ML estimates for possibly hypothetical materials (not calculations):

Crystal	Space group	Method	Remark	Result
melt-quenched amorphous W30Se35S35 (at.%)	-	ML-r2SCAN with HSE06's shift	a learned potential made the glass; this method failed a lab check	predicted Tauc gap energy ET 2.0 eV
β-Al1.25In0.25Ga0.5O3/β-Al0.75Ga1.25O3 on β-Al1.5Ga0.5O3(001)	-	an ML model of a dielectric-dependent hybrid + SOC	this method failed a lab check	valence band step from β-Al0.75Ga1.25O3 to β-Al1.25In0.25Ga0.5O3 -0.1 eV
cubic ZrV2O7	#205	ML-r2SCAN meta-GGA	-	effective mass of electrons 1.0 m0
orthorhombic Ni5GeO4(BO3)2(010)	#33	ML-r2SCAN+U	-	VBM depth below vacuum 5.4 eV
amorphous Ge23Ga9S53Se15	-	an ML model of a learned potential	-	mass density ρm 3.0 g/cm^3
bilayer NbCrSe5	-	ML-r2SCAN+rVV10	this method failed a lab check	work of separation 0.41 J/m2
crystalline HfTiC2 gate electrode on a-ZrO2	-	ML-r2SCAN meta-GGA	a learned potential made the glass	W_sep (unrelaxed) 2.1 J/m2
Y7PtZr8N16	P-1	ML-GGA-PBEsol	-	predicted Eg 0.0 eV